crystal	symmetry	case	method	remark	result
ZrSiSe contact to 1L-PbI2	-	-	ML-r2SCAN+rVV10	-	unrelaxed work of separation 0.21 J/m²
Nb8Sn	I4/mmm	Sn and Nb on each other's sites, charge: 0	ML-r2SCAN	-	energy to exchange two nearby atoms 0.23 eV
PbTiO3/LaAl0.25Sc0.75O3 on LSAT(001)	-	-	an ML model of a dielectric-dependent hybrid with spin–orbit coupling	this method failed a lab check	electron barrier from the first layer into the second 2.85 eV
La2ScNi9	R-3m	-	ML-r2SCAN	-	resistivity at 300 K 48 μΩ cm